Surrogate-model predictions

formula, space group, system, method, remark, result
4H-carborundum, -, N_{C}-Beᵢ pair, surrogate DFT-HSE06, shallow levels aren't counted, trap level Et − Ev (3+/+) 1.23 eV
monoclinic zirconium oxide, P2₁/c, Nb_{Zr}-Nb_{Zr} pair, surrogate DFT-HSE06, shallow levels aren't counted, trap level Et − Ev (0/−) 4.4 eV
α-quartz silicon(IV) oxide, P3₂21, N_{O}-Na_{Si} pair, estimated DFT-HSE06, shallow levels aren't counted, trap level Et − Ev (+/0) 1.92 eV
B3 aluminium arsenide, -, Cl_{As}-Cuᵢ pair, surrogate DFT-HSE06, shallow levels aren't counted, trap level Et − Ev (0/−) 1.86 eV
c-indium sesquioxide, -, Ga_{O}-Hᵢ pair, ML-estimated DFT-HSE06, shallow levels aren't counted, trap level Et − Ev (6+/4+) 1.03 eV
zinc-blende GaP, F-43m, I on P's site next to interstitial Cl, surrogate DFT-HSE06, shallow levels aren't counted, trap level Et − Ev (3+/+) 0.32 eV
tetragonal tin(II) oxide, -, Zn_{Sn}-Hᵢ pair, ML-DFT-HSE06, shallow levels aren't counted, trap level Et − Ev (0/−) 0.16 eV
HfO2, Pca21, Ta on Hf's site next to W on Hf's site, ML-predicted DFT-HSE06, shallow levels aren't counted, trap level Et − Ev (−/3−) 5.05 eV
zircon-type hafnium(IV) silicate, -, W_{Hf}-Zr_{Si} pair, surrogate DFT-HSE06, shallow levels aren't counted, trap level Et − Ev (−/2−) 6.1 eV
hafnium zirconate, Pc, "Ta_{Hf}-Feᵢ pair, ordered alloy structure", ML-estimated DFT-HSE06, shallow levels aren't counted, trap level Et − Ev (3+/2+) 2.44 eV
2H-MoS2, P63/mmc, "Se on S's site next to interstitial vanadium (V, which isn't a vacancy)", ML-predicted DFT-HSE06, shallow levels aren't counted, trap level Et − Ev (+/0) 1.23 eV
sapphire (aluminium oxide), -, Be_{Al}-S_{O} pair, ML-DFT-HSE06, shallow levels aren't counted, trap level Et − Ev (3+/+) 1.61 eV
diamond cubic elemental silicon, -, Cl_{Si}-Oᵢ pair, ML-estimated DFT-HSE06, shallow levels aren't counted, trap level Et − Ev (+/0) 0.94 eV
beta-trisilicon tetranitride, -, Si-site P complexed with vanadium at an interstitial site, estimated DFT-HSE06, shallow levels aren't counted, trap level Et − Ev (2+/+) 2.19 eV
anatase TiO2, -, K on Ti's site next to a vacancy of Ti, ML-estimated DFT-HSE06, shallow levels aren't counted, trap level Et − Ev (−/3−) 1.97 eV
wurtzite aluminium nitride, P6₃mc, C_{Al}-Na_{Al} pair, ML-predicted DFT-HSE06, shallow levels aren't counted, trap level Et − Ev (0/−) 1.55 eV